# Values estimated by a neural network

## LaGaGe₃ [I4mm]
ML-r2SCAN meta-GGA results
equivalent Debye temperature for the first phonon frequency moment: 246 K

## Sr₄YHfAlAgC₂ [I4/mmm]
ML-r2SCAN meta-GGA results
imaginary part of the dielectric constant due to interband transitions at 2 eV: 11.1